README: all listed values are machine-learned estimates of what the stated method would give and should not be cited as calculations or measurements. Some random noise has been added.

ML-DFT-r2SCAN puts the solute segregation energy (energy with the dopant at its preferred interface site less that with it in the semiconductor) for the palladium interstitial at the interface between TiPdGe and Si(100) (remark: an idealized interface) at -1.4 eV.
Estimated pairing energy for neutral defects (> 0 is attractive) for Al on Ga's site next to interstitial Zr in wurtzite GaN (P63mc) (ML-DFT-HSE06): 1.06 eV.
In ML-r2SCAN+rVV10, the work of separation after relaxation associated with a layer of CuAu(101) on a substrate of 4H-type SiC(11-20) with manganese at 0.44 monolayer coverage sandwiched between them (remark: this method failed its lab check) is about 2.76 J m⁻².
The binding energy of the complex (neutral defects, isolated defects minus complex) obtained with ML-DFT-HSE06 for a complex of Sc on a lattice site and W at an interstitial site in diamond cubic silicon (No. 227) is 2.7 eV.
Here the interfacial work of separation (both surfaces relaxed, impurity retained by the one that binds it more strongly) for Ag(001)/Mo2N(001) with 1.1e15 atoms/cm² of hydrogen between film and substrate (remark: this method has passed no lab check, and failed one on pairs that react) is given by ML-r2SCAN+rVV10 as about 1.80 J m⁻².
ML-DFT-r2SCAN predicts the relaxed separation work for Na(110) on Sc2O3(110) with silicon at 1.17 monolayer coverage trapped beneath the film (remark: not checked against measurements) to be 0.6 J m⁻².
Within ML-r2SCAN+rVV10, the work of separation after relaxation for Mo2C(111) coated with Pb(001), with boron at 0.58 monolayer coverage at the boundary (remark: this method has passed no lab check, and failed one on pairs that react) comes to 1.8 J m⁻².
Within ML-DFT-r2SCAN, the segregation energy (energy change on moving the dopant from inside the semiconductor to its most stable interface site) for an interstitial sulfur atom at the interface of Si(110) with an overlayer of VN (remark: an idealized interface) comes to -2.5 eV.
For a Mn–Re defect pair (Mn_i–Re_Si) in zinc-blende Si0.5Ge0.5 (long-range-ordered alloy), ML-DFT-HSE06 gives the binding energy Eb for neutral pair from neutral constituents (positive = bound) as about 2.1 eV.
